Estimates only: a machine-learned model predicted what each named method would give, and no value below is a calculation or measurement. Some random noise has been added.

As for the La3Se4/Ge(001) interface with one Cu atom in an interstitial position (remark: an idealized interface), the dopant segregation energy (positive if the dopant prefers the semiconductor interior to every interface site) with ML-predicted r2SCAN comes out at -1.31 eV.
The segregation energy (final minus initial energy as the dopant leaves the semiconductor interior for the best interface site) that ML-predicted r2SCAN assigns to the vanadium interstitial at the buried interface of Co-covered Si(001) (remark: an idealized interface) is about -2.54 eV.
The energy of segregation (dopant at the optimal interface site minus dopant in the semiconductor) obtained with ML-predicted r2SCAN for S at a site normally held by Ge at the plane of contact between TaC and Ge(110) (remark: an idealized interface) is -2.9 eV.
For Be on the Si sublattice at the Ba/SiGe(110) interface (remark: an idealized interface), we find the ML-predicted r2SCAN solute segregation energy (energy with the dopant at its preferred interface site less that with it in the semiconductor) to be about -1.2 eV.
ML-predicted r2SCAN segregation energy per atom (most stable interface position minus a position inside the semiconductor) for an interface between amorphous TiO2 and Ge(001) containing the O_i defect (remark: an idealized interface; a learned potential made the glass): -1.09 eV.
Checked the ML-predicted r2SCAN bulk-to-interface segregation energy for one Al atom in an interstitial position in the interfacial region of Pd2Ge/Ge(111) (remark: an idealized interface) and got -3.3 eV.
Entry for one H atom in an interstitial position located at the Si(001)/BaGe (relaxed from COD 2311050) boundary (remark: an idealized interface): ML-predicted r2SCAN segregation energy per dopant atom = about -1.5 eV.
The segregation energy for the Mo3Ga/Si(110) interface with B on a host lattice site (remark: an idealized interface), according to ML-predicted r2SCAN, is -1.2 eV.
[ML-predicted r2SCAN] The segregation energy (best interface site versus semiconductor bulk, negative values favour pile-up) for Te on the Si sublattice at the boundary between Si(110) and a film of Cu3Se2 (relaxed from COD 9009856) (remark: an idealized interface) is about -2.2 eV.
Method: ML-predicted r2SCAN; property: interfacial segregation energy (energy at the preferred interface site, taking the semiconductor interior as zero); structure: interstitial F located at the Ge(001)/Sc5Pb3 (relaxed from COD 2310215) boundary (remark: an idealized interface); value: -2.0 eV.
ML-predicted r2SCAN puts the segregation energy per atom (most stable interface position minus a position inside the semiconductor) for Al at a site normally held by Ge at the boundary between Ge(110) and a film of Sr5Ge3 (remark: an idealized interface) at -0.8 eV.
The short answer is that the ML-predicted r2SCAN interface segregation energy (referenced to the dopant inside the semiconductor, negative if the best interface site attracts it) for interstitial Na at the interface that SiGe(001) forms with ScPt (remark: an idealized interface) is -0.57 eV.
At the ML-predicted r2SCAN level, the segregation energy (negative when the best interface site is more stable than a site inside the semiconductor) for one Mo atom in an interstitial position sitting between the Ni3Si (Cu3Au type) film and the SiGe(001) surface (remark: an idealized interface) is -2.2 eV.
For Ta2C on Ge(111) with C at an interstitial site at the interface (remark: an idealized interface), ML-predicted r2SCAN gives the segregation energy (energy change on moving the dopant from inside the semiconductor to its most stable interface site) as -2.9 eV.
In the ML-predicted r2SCAN description of a single F interstitial at the amorphous Hf0.6Mg0.4O1.6/Si(001) interface (remark: an idealized interface; a learned potential made the glass), the segregation energy per atom (most stable interface position minus a position inside the semiconductor) is -1.9 eV.
The table lists the ML-predicted r2SCAN segregation energy per dopant atom for the Mg_Si substitutional defect at the plane of contact between RhSi and Si(110) (remark: an idealized interface) as -2.7 eV.
We consider interstitial Al at the Si(001) face beneath a layer of Nb (bcc) (remark: an idealized interface), for which the ML-predicted r2SCAN segregation energy (energy change on moving the dopant from inside the semiconductor to its most stable interface site) is -2.8 eV.
